Machine-learning estimates, not calculations

bulk 2H-WSe2, As_Se substitution paired with substitutional Re on the W sublattice
functional: surrogate HSE06
binding energy for As_Se(-1) + Re_W(+1) → As_Se–Re_W(0): 0.56 eV

ZnSe, vacancy-assisted Re on Zn sites (with V_Zn) with charge 0, zinc-blende
functional: ML-estimated HSE06
migration barrier: 1.89 eV

ZrO2, +2 state of interstitial Ru atoms, monoclinic
functional: ML-r2SCAN
migration energy: 3.54 eV

C (Fd-3m), first-neighbour pair formed by Nb on the C sublattice and Be substituting for C
functional: surrogate HSE06
remark: shallow levels aren't counted
thermodynamic charge transition level (0/-1) from the valence band: 2.35 eV

α-quartz SiO2, nearest-neighbor pair of substitutional Fe on the Si sublattice and a B_Si substitution
functional: ML-estimated HSE06
remark: shallow levels aren't counted
transition level for -1/-2 relative to the VBM: 3.7 eV

In0.5Ga0.5As, with In and Ga in alternate (001) planes (the real alloy is mostly random), Zr_In-Na_i complex
functional: surrogate HSE06
stabilization energy of the pair in Zr_In(+1) + Na_i(+1) → Zr_In–Na_i(+2): -0.3 eV

hexagonal La2O3 (P-3m1), S at a site normally held by O with the P-on-La substitution as its nearest neighbour
functional: estimated HSE06
remark: shallow levels aren't counted
+4/+2 ionization level above the VBM: 1.82 eV

Al2O3 (C2/m), C migration by the vacancy mechanism, θ-phase, on Al's site, paired with a vacancy of Al, charge -2
functional: surrogate HSE06
migration barrier: 3.33 eV